{"compound": "Y3Al on amorphous HfSiO4", "method": "ML-r²SCAN", "remark": "a learned potential made the glass; this method failed a lab check", "effective work function [eV]": 3.7}
{"compound": "crystalline ZrAlC2 on amorphous Al2O3, with 2 O/nm² at the interface", "method": "ML-r²SCAN", "remark": "a learned potential made the glass; this method failed a lab check", "effective work function [eV]": 3.4}
{"compound": "HfLa on amorphous HfSiO4", "method": "ML-r²SCAN", "remark": "a learned potential made the glass; this method failed a lab check", "effective work function [eV]": 3.7}
{"compound": "Mg3Pd on amorphous ZrO2", "method": "ML-r²SCAN", "remark": "a learned potential made the glass; this method failed a lab check", "effective work function [eV]": 3.5}